# Estimates from a network trained on simulations for materials that may not exist (not simulated directly)

| formula | symmetry | case | theory | remark | result |
|---|---|---|---|---|---|
| (101) Mn$_2$Si$_2$SbAs$_3$ surface | #5 | - | ML-DFT-r2SCAN | - | surface energy 0.63 J/m² |
| (100) silicon ditelluride surface | #72 | from the bulk band edges | ML-DFT-HSE06 | - | ionization potential 5.39 eV |
| lithium thioantimonate | #161 | - | ML-r²SCAN+rVV10 | - | bulk modulus 28.4 GPa |
| SiSn4Ge3 | R-3m | - | ML-DFT-r2SCAN | - | bulk modulus 56 GPa |
| AlNi$_5$Sn$_2$AsO$_{16}$ | #163 | - | ML-DFT-HSE06 | - | estimated band gap 0.39 eV |
| MgMn2HgSe2S2 | Pna21 | - | an ML model of an optimally tuned hybrid with spin-orbit coupling | - | estimated band gap 2.74 eV |
| a-Se$_{0.47}$Ge$_{0.42}$La$_{0.08}$S$_{0.03}$ | - | - | ML-r²SCAN+rVV10 | a learned potential made the glass | Young's modulus 31.4 GPa |
| Cu$_3$Ag | #139 | - | ML-DFT-r2SCAN | - | plasma frequency 8.68 eV |
| a-S$_{0.58}$Ge$_{0.35}$As$_{0.07}$ | - | - | ML-DFT-HSE06 | a learned potential made the glass | estimated gap without tail states 2.59 eV |
| Pr$_2$W$_4$O$_{11}$ | #15 | - | ML-DFT-r2SCAN | - | bulk modulus 164 GPa |
| Nb3Mn2B4 | Imm2 | - | ML-DFT-r2SCAN | - | estimated band gap 0.00 eV |
| bismuth selenide | #12 | Mg-for-Bi substitution, in the growth that favours it most | ML-r²SCAN+rVV10 with HSE06 band edges | further charges may be stable | formation energy with Fermi level in mid gap 0.63 eV |
| Ta5Ti3Nb12Mo3Ir2 | Pmn21 | - | ML-DFT-r2SCAN | - | plasma frequency 4.44 eV |
| Ge2TeS6 | C2221 | - | ML-r²SCAN+rVV10 and HSE06 | - | static permittivity 11.2 |
| amorphous Ti66Al34 oxide | - | - | ML-r²SCAN+rVV10 | a learned potential made the glass | Young's modulus 137 GPa |
| PdRu$_3$P$_2$ | #26 | - | ML-DFT-HSE06 | - | estimated band gap 0.00 eV |